Estimates for ideal, clean interfaces

Crystal, Functional, Remark, Result
zirconia(100) [P4₂/nmc] covered by LuMg(111) [Pm3̄m], ML-estimated r2SCAN+rVV10, this method failed a lab check: work of separation, separation work 2 J/m²
zinc sulfide (111)A [F4̄3m] covered by lead telluride (111) [Fm3̄m], ML-estimated r2SCAN+rVV10, -, separation work 0.5 J/m²
zirconium oxysulfide (110) [P2₁3] covered by antimony selenide (100) [Pnma], ML-estimated r2SCAN+rVV10, -, separation work 0.4 J/m²
tantalum(110) [Im3̄m] covered by HfMo₂(100) [Fd3̄m], ML-estimated r2SCAN+rVV10, -, separation work 4.5 J/m²
Fm-3m Pd(110) on R-3m RbSmS2(10-11), ML-estimated r2SCAN+rVV10, this method failed a lab check: work of separation, separation work 1.5 J/m²
Cu₃Au(111) deposited on Sr-terminated SrVO₃(001), ML-estimated r2SCAN+rVV10, "this method has passed no lab check, and failed one on pairs that react", ideal work of separation (W_sep) 1.1 J/m²
zirconium pentatelluride (010) [Cmcm] covered by Y₄C₅(100) [Pbam], ML-estimated r2SCAN+rVV10, -, separation work 1.2 J/m²
LiGa(110) [Fd3̄m] covered by tantalum diboride (101̄2) [P6/mmm], ML-estimated r2SCAN+rVV10, -, separation work 2.7 J/m²
Ir₃Si(001) [I4/mcm] covered by vanadium nitride (100) [Fm3̄m], ML-estimated r2SCAN+rVV10, -, separation work 2.8 J/m²
Pm-3m Pd3Sn(111) on F-43m CuBr(110), ML-estimated r2SCAN+rVV10, this method failed a lab check: work of separation, separation work 0.9 J/m²
AgMg(110) deposited on Ti-terminated titanium diboride (0001), ML-estimated r2SCAN+rVV10, "this method has passed no lab check, and failed one on pairs that react", ideal work of separation (W_sep) 3.2 J/m²
gallium(001) [Cmce] covered by indium(110) [I4/mmm], ML-estimated r2SCAN+rVV10, -, separation work 1 J/m²
lanthanum dihydride (110) [Fm3̄m] covered by cobalt(100) [Fm3̄m], ML-estimated r2SCAN+rVV10, -, separation work 1.8 J/m²
cadmium tin phosphide (110) [I4̄2d] covered by silver indium sulfide (110) [I4̄2d], ML-estimated r2SCAN+rVV10, -, separation work 1.3 J/m²
Fm-3m DyH2(110) on Pm-3m CsCl(110), ML-estimated r2SCAN+rVV10, this method failed a lab check: work of separation, separation work 0.3 J/m²
titanium diboride (101̄1) [P6/mmm] covered by tantalum digermanide (0001) [P6₂22], ML-estimated r2SCAN+rVV10, -, separation work 3.4 J/m²